Task: estimate the ML-RPBE result for the (100) surface of Er₃RhSn₂ intermetallic (Pnma, orthorhombic).
Answer: adsorption energy of CO by RPBE -1.83 eV